Estimates only: a machine-learned model predicted what each named method would give, and no value below is a calculation or measurement. Some random noise has been added.

At the estimated r2SCAN level, the bulk-to-interface transfer energy (dopant energy at the best interface site minus that in the semiconductor) for an interstitial vanadium atom placed at the YRh-on-Si(111) interface (remark: an idealized interface) is -1.98 eV.
Modelling an interface holding 10.8 Cl atoms per square nanometre between Ni(111) and Ti-ended 312 MAX-type Ti3AlC2(0001) (remark: not checked against measurements) with estimated r2SCAN, one finds that the film-substrate work of separation (including relaxation, with the impurity remaining on the surface where it is more stable) is 0.0 J/m².
The estimated HSE06 functional places the neutral-state binding energy for the nearest-neighbour pair of the O_i defect and a substitutional Cl atom in Si at about 2.0 eV.
As for As occupying one Si site placed at the amorphous Hf0.7Ga0.3O1.85-on-SiGe3(001) interface (remark: an idealized interface; a learned potential made the glass), the interface segregation energy (referenced to the dopant inside the semiconductor, negative if the best interface site attracts it) with estimated r2SCAN comes out at about -0.8 eV.
[estimated HSE06] The defect binding energy (pair and separate parts all uncharged, positive means bound) for the N_S substitutional defect next to an adsorbed B atom in monolayer WS2 is about 2.83 eV.
